## Ni2GeSi (P21/m), (10-1) surface
ML-DFT (r2SCAN) results
workfunction: 4.8 eV